1. amorphous AsSbSeS (atomic ratio As:Sb:Se:S = 5:22:70:3): ML-r2SCAN+rVV10 (remark: a learned potential made the glass) Young's modulus 17.3 GPa
2. NaCa2RhO4 in Cmmm, neutral O vacancy, O-rich: ML-r2SCAN formation energy 4.03 eV
3. Al with B in solid solution (650 K): ML-r2SCAN free energy of segregation to grain boundaries -0.80 eV
4. bilayer TeSe$_3$: ML-r2SCAN+rVV10 (remark: this method failed a lab check) work of separation 0.319 J/m²